Estimates, from a fitted model

Columns: ML-estimated band gap energy [eV]; ML-estimated thermal conductivity [W/(m K)]; ML-estimated melting point [K]; ML-estimated hardness [gigapascals]; ML-estimated volume per atom [Å³]
V2S2O9 [Fdd2, orthorhombic]: 2.40, 4.52, 930, 6.3, 11.76
K7GeSe5I: 2.44, 0.64, 1021, 0.81, 33.6
CaBiAsO: 0.61, 6.0, 1193, 2.48, 22.7
Sn0.6In0.4Bi2Te4: 0.25, 0.57, 839, 0.65, 32.9
Na0.9Ag0.1Cu2O2: 1.94, 1.81, 1148, 3.09, 12.45
Lu2SnTe4: 0.62, 0.94, 1511, 1.58, 32.1
Zn2CuTeO6: 2.73, 3.63, 1398, 7.3, 11.16
Rb2Zn(GeSe3)2: 2.16, 0.72, 926, 1.73, 29.3
VZn2Sb0.3N2.7: 1.94, 5.3, 1594, 9.2, 12.02
ClB2O4F: 4.33, 3.42, 444, 2.84, 12.81
BaCo2Si1.88Ge0.12O7 [C2/c]: 3.35, 2.30, 1703, 6.8, 13.29
Ir0.67S1.8Te0.2: 1.25, 7.4, 1419, 8.0, 17.76
Fe3Sn2As3Se11: 0.81, 1.41, 815, 1.75, 23.8
VCu2ClO7: 2.21, 1.64, 814, 3.43, 13.23
NaGa(SnS3)2: 2.59, 1.32, 1003, 2.24, 24.3
Ba2BiPO6: 3.33, 1.21, 1585, 3.91, 16.42
Sr4Cu3P20: 1.40, 2.23, 1106, 5.3, 20.8
H4N0.12O3.88F5: 3.54, 1.45, 219, 0.70, 10.77
Fe0.5993Ru1.7977Mn0.588O4 [Fd-3m, cubic]: 0.95, 5.00, 1626, 9.9, 10.87
BP0.1As0.9: 1.82, 323, 1963, 20.0, 13.51
GaSe0.19Te0.81: 1.54, 4.62, 1095, 0.92, 28.6
Tl2Sn(AuS2)2: 1.96, 0.66, 848, 0.87, 25.3
K3Al3I10: 3.73, 0.468, 559, 0.72, 41.0
CrAsO4: 3.19, 8.7, 1600, 10.7, 11.32
Sr2C0.8N0.2: 0.83, 1.57, 1218, 2.07, 31.0
Ba0.9Sr0.1O: 4.16, 1.29, 2072, 3.63, 20.8
EuSe0.92S0.08 [Fm-3m, cubic]: 2.06, 2.45, 2057, 2.02, 29.4
K2TiTeO6: 2.87, 5.00, 1601, 7.6, 12.51
Ca2Ta0.8Nb0.2InO6: 3.93, 2.84, 2309, 8.1, 12.51
KLaAsS4: 2.71, 1.03, 1107, 1.35, 26.6
La2Hf0.53Zr1.47O7: 4.81, 1.62, 2544, 10.6, 14.21
GaSbSe: 1.30, 2.89, 1005, 2.27, 27.4